Estimates for ideal, clean interfaces

We ran ML-r2SCAN+rVV10 on P63/mmc Tc(0001) on P2/c ScNbO4(110) (remark: this method failed a lab check: work of separation) and found that its work of separation (WoS) is 1.54 J/m2.
When VIr3(100) on a t-HfO2(100) substrate is calculated with ML-r2SCAN+rVV10 (remark: this method failed a lab check: work of separation), the work of separation (WoS) is 2.41 J/m2.